Task: estimate the ML-hybrid DFT (HSE06) result for rhombohedral Ga3AsSe3 in R3m.
Answer: estimated band gap 1.5 eV

Q: What does ML-hybrid DFT (HSE06) give for RbPd2Te3 in R-3m?
A: The estimated band gap is 0.8 eV.

Q: What does ML-hybrid DFT (HSE06) give for triclinic ZnAl2SnO6 in P-1?
A: The estimated band gap is 4.3 eV.

Q: What does ML-hybrid DFT (HSE06) give for tetragonal Al2GeS in I-42d?
A: The estimated band gap is 1.8 eV.